According to ML-HSE06, the (10-2) face of BBe<sub>8</sub>N<sub>4</sub>O<sub>6</sub>P [P2<sub>1</sub>] (from the bulk band edges) has an ionization energy of 7.01 eV.
At the ML-HSE06 level, substitutional F on the Se site (FSe) in Cd<sub>3</sub>MgSe<sub>4</sub> [P-43m] (remark: further charges may be stable) shows a transition level above valence band (+1/0) of 1.92 eV.
According to ML-r2SCAN, the (100) surface of H17WC15O4 [P21/m] (from the bulk band edges) has an ionization energy of 3.92 eV.
According to ML-r2SCAN, C<sub>3</sub>KMgO<sub>6</sub> [R3] has a mean electron mass of 7.4 m_e.
According to ML-r²SCAN with HSE06 band edges, substitutional Ge on the P site (GeP) in AsCd<sub>2</sub>P<sub>3</sub>Si<sub>2</sub> [C2] (remark: further charges may be stable) has a transition level above valence band (0/-1) of 0.66 eV.
At the ML-r²SCAN+rVV10 with HSE06 band edges level, monolayer GeS on Ir(111) (remark: this method failed a lab check) shows an electron barrier of 1.02 eV.
At the ML-r²SCAN+rVV10 level, Zn5Te4 [P21] shows an estimated band gap of 1.11 eV.
At the ML-r²SCAN with HSE06 band edges level, substitutional U on the Mg site (UMg) in BaMg(CO<sub>3</sub>)<sub>2</sub> (barium magnesium carbonate) [R-3c] (growth conditions giving the lowest defect formation energy) (remark: further charges may be stable) shows a formation energy with Fermi level in mid gap of 1.61 eV.
At the ML-r²SCAN+rVV10 level, a TiRu(110)/NiB(111) junction (remark: this method failed a lab check) shows a work of separation of 4.51 J/m².
According to ML-r2SCAN, the (021) surface of CuF2·H2O [Cmcm] has a surface energy of 0.35 J/m2.
At the ML-r2SCAN level, the (211) face of Ni<sub>3</sub>Zn [Fm-3m] shows a surface energy of 2.19 J/m2.
According to ML-r²SCAN+rVV10 with HSE06 band edges, the single-layer GaSe/NbS<sub>2</sub> interface (remark: this method failed a lab check) has an electron barrier of 2.46 eV.
According to ML-r²SCAN+rVV10, PbSn3Br8 [R-3m] has an estimated band gap of 2.28 eV.
At the ML-r²SCANh level, Tl5SbO5 [Cmc21] (remark: without LO-TO splitting) shows a top optical phonon of 647 cm-1.
According to ML-r2SCAN, Cs<sub>2</sub>F<sub>2</sub>O<sub>7</sub> [C2/m] has an estimated band gap of 0.74 eV.
At the ML-r²SCAN with HSE06's shift level, melt-quenched amorphous Hf<sub>15.3</sub>La<sub>11.2</sub>Ta<sub>7.5</sub>O<sub>66</sub> (remark: a learned potential made the glass; this method failed a lab check) shows an estimated Tauc gap of 5.15 eV.
According to ML-r²SCAN with HSE06 band edges, substitutional N on the O site (NO) in AsBCa<sub>3</sub>O<sub>3</sub> [P6<sub>3</sub>/mmc] (remark: further charges may be stable) has a transition level above valence band (0/-1) of 0.70 eV.
At the ML-r2SCAN level, Cs<sub>3</sub>O<sub>4</sub>Ta [Pmmn] (at T = 300 K) shows an isotopically pure lattice thermal conductivity of 0.63 W/(m K).
According to ML-HSE06, substitutional Au on the F site (AuF) in Sr<sub>2</sub>NF (strontium nitride fluoride) [Fd-3m] (remark: further charges may be stable) has a transition level above valence band (0/-1) of 0.87 eV.
According to ML-r²SCAN+U, AsMn<sub>2</sub>O<sub>6</sub>Sb [Pnma] has an estimated band gap of 2.21 eV.
According to ML-r2SCAN, In<sub>3</sub>Mn<sub>6</sub>N<sub>5</sub>Ti<sub>6</sub> [P-3m1] has a bulk modulus of 130 GPa.
At the ML-r2SCAN level, Pt/Ru site exchange in Pt<sub>3</sub>Ru [Pm-3m] (charge: 0) shows an energy to exchange two nearby atoms of 0.09 eV.
At the ML-r²SCAN and r²SCAN+rVV10 level, Hg<sub>3</sub>K<sub>2</sub>Se<sub>4</sub> [I4/mcm] shows a static permittivity of 16.3.
According to ML-HSE06, substitutional Cl on the Te site (ClTe) in Co<sub>8</sub>Ge<sub>9</sub>Te<sub>7</sub> [P1] (remark: further charges may be stable) has a transition level above valence band (+1/0) of 0.67 eV.